ML estimates for possibly hypothetical materials (not simulated directly).

We ran ML-r2SCAN meta-GGA on Cs2Co2PdS4 (space group P312) and found that its hole eff. mass is 6 mₑ. When the Hf(0001)/Sc2Si2O7(110) (thortveitite structure) interface is calculated with ML-r²SCAN+rVV10 with HSE06 band edges, the n-type SBH is 1.3 eV. When the TaRh3/4H-SiC(0001) contact is calculated with ML-r²SCAN with HSE06 band edges (remark: this method failed a lab check), the n-type SBH is 1.7 eV. We ran ML-RPBE on the (105) surface of PdB (space group I41/amd) and found that its RPBE-calculated nitrogen adsorption energy ΔE_N* is -0.2 eV. We ran ML-HSE06, on the structure from HSEsol on K2Rb2AsPF10 (space group C2/c) and found that its high-frequency dielectric constant (HSE06) is 2.0. We ran ML-HSE06 hybrid DFT on aluminum on the tin site in tin(IV) oxide (space group P42/mnm) (remark: further charges may be stable) and found that its E(-/0) - E_VBM is 0.7 eV. When Tc-doped Ru at 750 K is calculated with ML-r2SCAN meta-GGA, the Gibbs energy of GB segregation is -0.1 eV. We ran an ML model of a dielectric-dependent hybrid + SOC on PbHf0.75Sn0.25O3/KTa0.5Nb0.5O3, (001) orientation, at the in-plane lattice constant of SrHfO3 (remark: this method failed a lab check) and found that its VBO (PbHf0.75Sn0.25O3 relative to KTa0.5Nb0.5O3) is 0.5 eV.